In what follows, the ML-estimated out-of-plane lattice constant of tetragonal PrFe2P2 (I4/mmm, no. 139) is taken as 5.89 Å. Among its properties, tetragonal SrYbFeMgO5 (P4mm, no. 99) has an ML-estimated lattice constant c of 3.978 Å.